Surrogate-model predictions

Cd substituting for Ga with Be substituting for Ga as its nearest neighbour in 3C-GaP was studied in ML-HSE06, where its E_B (neutral) equals -0.29 eV.